Surrogate-model predictions

crystal & symmetry & system & method & remark & result \\
\hline
tetragonal SrTiO3 & I4/mcm & Ca on Ti's site next to interstitial Cu & surrogate HSE06 hybrid DFT & - & association energy (neutral pair from neutral constituents, positive = bound) 3.68 eV \\
Si2N2O & Cmc21 & vanadium migration by the interstitial mechanism, orthorhombic, charge +1 & ML-predicted r2SCAN meta-GGA & - & migration barrier 0.51 eV \\
alpha-Al2O3 & - & substitutional W impurity at the Al site neighboring a Cr interstitial & ML-estimated HSE06 hybrid DFT & shallow levels aren't counted & (3+/4+) thermodynamic transition level above the valence band edge 2.49 eV \\
cubic BAs & F-43m & substitutional C impurity at the B site neighboring a H interstitial & ML-HSE06 hybrid DFT & - & association energy (C_B^{+} + H_i^{-} -> (C_B–H_i)^{0}, positive = bound) 1.64 eV \\